ML estimates

ML-DFT-r2SCAN predicts that NiAs (P63/mmc) has a resistivity at 300 K of 12 μΩ cm.
ML-DFT-r2SCAN gives ZrAl5N4 (C2/m, #12) a resistivity at 300 K of 27 μΩ cm.
ML-DFT-r2SCAN predicts that Be5Si3 (P63/mmc) has a resistivity at 300 K of 14 μΩ cm.
ML-DFT-PBEsol predicts that NaCl-type PuAs has a resistivity at 300 K of 46 μΩ cm.
ML-DFT-PBEsol gives Cr3GaGe3Rh2 (Cmcm, #63) a resistivity at 300 K of 103 μΩ cm.
ML-PBEsol + spin-orbit coupling predicts that PtAg7 (Fm-3m, #225) has a resistivity at 300 K of 2.9 μΩ cm.
ML-DFT-r2SCAN predicts that MgFeMoWN4 (I4mm, #107) has a resistivity at 300 K of 52 μΩ cm.
ML-DFT-r2SCAN predicts that Ba2SrCu3Si3P3 (R-3m, #166) has a resistivity at 300 K of 43 μΩ cm.
ML-DFT-r2SCAN predicts that Fe3Mo (I4/mmm) has a resistivity at 300 K of 22 μΩ cm.
ML-PBEsol + spin-orbit coupling gives CaNi2GeSi (I4mm) a resistivity at 300 K of 17 μΩ cm.
ML-DFT-r2SCAN predicts that Sc6SiSe5 (C2/m) has a resistivity at 300 K of 30 μΩ cm.
ML-DFT-r2SCAN gives Tb2Pd2In (P4/mbm, #127) a resistivity at 300 K of 34 μΩ cm.
ML-DFT-PBEsol predicts that Sc6GaSi2 (Immm, #71) has a resistivity at 300 K of 156 μΩ cm.
ML-DFT-PBEsol gives La2YSn2 (P4/mbm) a resistivity at 300 K of 106 μΩ cm.
ML-DFT-r2SCAN gives DyZnIn (P63/mmc) a resistivity at 300 K of 26 μΩ cm.
ML-DFT-r2SCAN gives ordered B2Mo0.5W0.5 (Pbcn, #60) a resistivity at 300 K of 17 μΩ cm.